These calculated values have been blurred a little, so none is exact.

Approximate hybrid DFT (HSE06) | Ru hopping between interstitial positions in rutile titanium dioxide (P42/mnm, q = +2) (remark: The test that the top is a first-order saddle didn't settle) | migration energy along [0 0 1] | about 2.9 eV
Applied to a Te vacancy defect next to Cd-site Ag in cadmium telluride, approximate hybrid DFT (HSE06) gives the charge-state transition level (+/−) referenced to the VBM as about 1.73 eV.
What does approximate DFT (r2SCAN) give for the max. ETS over solute jumps of migration of the O_C–Vac_C pair in rock salt tantalum carbide (Fm-3m)? about 1.7 eV.
Approximate hybrid DFT (HSE06) dopant energy in bulk Al0.25Ga0.75As relative to bulk GaAs for N in place of As at the interface of Al0.25Ga0.75As on GaAs(001) (1.56×10¹⁴ per cm²): -0.3 eV.
At the approximate hybrid DFT (HSE06) level, the E_bind (energy released on pairing) for (Al_Ti-Na_Sr) (q = -2) formed from Al_Ti (q = -1) + Na_Sr (q = -1) for Sr-site Na next to Ti-site Al in tetragonal strontium titanate (I4/mcm) (remark: sensitive to the host's soft mode; the perfect host can distort, which the reference lacks) is about 0.13 eV.
The approximate PBE0 value of the charge-state transition level (+/0) referenced to the VBM for Hf-site Sr next to Hf-site Mg in HZO (Pc, long-range-ordered alloy) (remark: the host may rearrange around Mg_Hf–Sr_Hf(+1)) is about 1.39 eV.
For an O vacancy defect next to O-site N in bixbyite scandium oxide, we find the approximate PBE0 charge-state transition level (4+/2+) referenced to the VBM to be about 2.4 eV.
As for Al on Sn's site next to Nb on Sn's site in rutile SnO2 (P42/mnm), the charge-state transition level (+/0) referenced to the VBM with approximate hybrid DFT (HSE06) comes out at about -0.01 eV.
With the approximate r2SCAN+rVV10 with HSE06 band edges functional, the p-type barrier height for cubic FeRh(100) on top of tetragonal CaO2(001) (remark: this method failed a lab check: a barrier's change between two metals on one substrate) works out to about 1.1 eV.
With the approximate r2SCAN+rVV10 with HSE06 band edges functional, the conduction band lineup (ZnPdF6 measured from InGaZnO4) for R-3 ZnPdF6(01-12) on R3m InGaZnO4(11-20) works out to -1.40 eV.
We report the approximate DFT (r2SCAN) GB segregation free energy for the Ta(P) alloy at 450 K as -2.33 eV.
Here the migration barrier in all three dimensions for Be hopping between interstitial positions in zinc telluride (q = +2) is given by approximate hybrid DFT (HSE06) as 0.90 eV.
Using approximate hybrid DFT (HSE06), we find that the E_seg (from bulk Si) for Sn in place of Ge or Si at the interface of Si0.5Ge0.5 on Si(110) (1.19×10¹⁴ per cm²) (remark: the alloy is an ordered stand-in) is 0.01 eV.
The approximate hybrid DFT (HSE06) number for the metastable charge-state transition level (−/2−) referenced to the VBM of an O vacancy defect next to Zr-site Y in HZO (Pc, long-range-ordered alloy) is 5.37 eV.
[approximate DFT (r2SCAN)] The grain boundary segregation energy per defect for Cu Σ11(113) GB + S (interstitial, site 1) is about -0.02 eV.
The approximate r2SCAN+rVV10 prediction for the interface separation energy of an orthorhombic ZrSi2(001)/hexagonal CuScO2(10-10) stack (remark: this method failed a lab check: work of separation) is about 0.8 J m⁻².
With the approximate DFT (r2SCAN) functional, the impurity segregation energy (interface minus bulk Si0.75Ge0.25) for Tl substituting for Ge or Si at the Si0.75Ge0.25/Si(001) heterointerface (at a coverage of 0.84 × 10¹⁴ atoms cm⁻²) (remark: the alloy is an ordered stand-in) works out to about 0.11 eV.
